Estimates, from a fitted model

For each compound: ML-estimated fundamental gap [eV]; ML-estimated room-temperature thermal conductivity [W/(m K)]; ML-estimated modulus of compression [GPa]
orthorhombic Sn₀.₀₂Ge₀.₉₈Se (Pnma, #62): 1.15 1.61 35.6
SnZr₀.₆₉Ti₀.₃₁Se₃: 0.83 0.79 32.1
hexagonal Zn₀.₈Ca₀.₂O (P6₃mc, #186): 3.54 7.7 119
ZnAlGaS4: 3.91 3.33 54
Ba0.7Sn0.3Ge3Te4: 0.67 0.65 33.3
As2 Li1 O6: 4.83 9.0 99
CsCuSiSe3: 2.19 0.62 21.4
Cl6 Cs2 S1: 2.74 0.67 13.3